Estimates for ideal, clean interfaces

Q: What does ML-r²SCAN+rVV10 give for NiSb(10-10) with a Ca(111) overlayer?
A: The separation work is 2.1 J/m2.

Q: What does ML-r²SCAN+rVV10 give for Ir(001)/rutile-type SnO2(101) (remark: this method failed a lab check: a work of adhesion's change between two substrates)?
A: The ideal work of separation (W_sep) is 2.3 J/m2.

Task: estimate the ML-r²SCAN+rVV10 result for Sr(10-10) with an Al(100) overlayer.
Answer: separation work 1.5 J/m2

Task: estimate the ML-r²SCAN+rVV10 result for TiH2(101) with a CoGe(001) overlayer.
Answer: separation work 2.9 J/m2

Q: What does ML-r²SCAN+rVV10 give for Pm-3m Pd3Sn(100) on Pa-3 CuS2(100)?
A: The separation work is 1.9 J/m2.

Task: estimate the ML-r²SCAN+rVV10 result for P63/mmc MnSb(10-11) on R-3m LaCuO2(01-12) (remark: this method failed a lab check: work of separation).
Answer: separation work 1 J/m2

Task: estimate the ML-r²SCAN+rVV10 result for P-62m TaN(11-20) on Fm-3m NaCl(100) (remark: this method failed a lab check: work of separation).
Answer: separation work 0.3 J/m2

Task: estimate the ML-r²SCAN+rVV10 result for ThN(111) with a NbTe2(20-1) overlayer.
Answer: separation work 2.4 J/m2

Task: estimate the ML-r²SCAN+rVV10 result for AgCuS(110) with a Pt5Se4(001) overlayer (remark: this method failed a lab check: work of separation).
Answer: separation work 0.8 J/m2

Q: What does ML-r²SCAN+rVV10 give for GeS(100) with a CsHgF3(100) overlayer?
A: The separation work is 0.6 J/m2.

Task: estimate the ML-r²SCAN+rVV10 result for Ir3Ge7(100) with a Ni3Sn4(001) overlayer.
Answer: separation work 2 J/m2

Task: estimate the ML-r²SCAN+rVV10 result for Ir(111)/scheelite-type HfGeO4(112) (remark: this method failed a lab check: a work of adhesion's change between two substrates).
Answer: ideal work of separation (W_sep) 1.8 J/m2

Task: estimate the ML-r²SCAN+rVV10 result for CoGe(001) with a Ti2AlC(0001) overlayer.
Answer: separation work 4.5 J/m2

Task: estimate the ML-r²SCAN+rVV10 result for Pd3P2S8(0001) with a Cu(111) overlayer (remark: this method failed a lab check: work of separation).
Answer: separation work 0.6 J/m2

Q: What does ML-r²SCAN+rVV10 give for Dy(0001) with a Li(110) overlayer?
A: The separation work is 1.4 J/m2.

Task: estimate the ML-r²SCAN+rVV10 result for SbI3(10-11) with a Ca2Si(001) overlayer.
Answer: separation work 1.3 J/m2

Q: What does ML-r²SCAN+rVV10 give for hexagonal NbN(10-11) with a TiAl3(001) overlayer?
A: The separation work is 4 J/m2.

Task: estimate the ML-r²SCAN+rVV10 result for ZrCl2(0001) with a PdGa(111) overlayer (remark: this method failed a lab check: work of separation).
Answer: separation work 0.4 J/m2

Task: estimate the ML-r²SCAN+rVV10 result for P41212 Ti5Si4(101) on Pm-3n Mo3Ga(100).
Answer: separation work 4.4 J/m2

Q: What does ML-r²SCAN+rVV10 give for Co2MnSi(110) with an YMg(100) overlayer?
A: The separation work is 3.1 J/m2.

Q: What does ML-r²SCAN+rVV10 give for MgMoN2(0001) with a BaMg2Bi2(0001) overlayer?
A: The separation work is 2 J/m2.

Task: estimate the ML-r²SCAN+rVV10 result for Cmcm NiB(111) on Pm-3m SrHg(110).
Answer: separation work 2.1 J/m2

Task: estimate the ML-r²SCAN+rVV10 result for Hf(0001)/calcite-type MgCO3(10−14) (remark: this method failed a lab check: a work of adhesion's change between two substrates).
Answer: ideal work of separation (W_sep) 0.9 J/m2

Q: What does ML-r²SCAN+rVV10 give for NiAl(110) with a Pt(111) overlayer?
A: The separation work is 4.3 J/m2.

Q: What does ML-r²SCAN+rVV10 give for SiO2(101) [I-42d] with an YAg(111) overlayer (remark: this method failed a lab check: work of separation)?
A: The separation work is 2.8 J/m2.

Q: What does ML-r²SCAN+rVV10 give for Yb(111) with a MnPt(110) overlayer?
A: The separation work is 2.8 J/m2.

Task: estimate the ML-r²SCAN+rVV10 result for Te(10-10) with an YRh2(111) overlayer (remark: this method failed a lab check: work of separation).
Answer: separation work 2.8 J/m2

Task: estimate the ML-r²SCAN+rVV10 result for RbAlF4(001) with a PdCoO2(0001) overlayer (remark: this method failed a lab check: work of separation).
Answer: separation work 0.4 J/m2

Task: estimate the ML-r²SCAN+rVV10 result for AuZn(100) with a HoHg(100) overlayer.
Answer: separation work 3.2 J/m2

Q: What does ML-r²SCAN+rVV10 give for Pm-3m VIr3(100) on Pm-3m TiIr3(110)?
A: The separation work is 6 J/m2.

Task: estimate the ML-r²SCAN+rVV10 result for Mg(0001)/Sr-ended orthorhombic perovskite-type SrZrO3(010) (remark: this method failed a lab check: a work of adhesion's change between two substrates).
Answer: ideal work of separation (W_sep) 0.7 J/m2

Q: What does ML-r²SCAN+rVV10 give for Ba2PbO4(112) with a Cd2GeAs4(100) overlayer?
A: The separation work is 1.3 J/m2.